Surrogate-model predictions

Formula, Functional, Separation work [J/m2]
R3c BiAlO3(11-20) on R-3c NdAlO3(10-14), estimated r2SCAN+rVV10, 3.38
film of orthorhombic BaI₂(101) on trigonal SrZn₂As₂(101̄1), estimated r2SCAN+rVV10, 0.28
Fm-3m Co2FeAl(111) on Pnma PtSi(100), estimated r2SCAN+rVV10, 4.47
film of hexagonal YB₂(112̄0) on cubic NdZn(110), estimated r2SCAN+rVV10, 2.29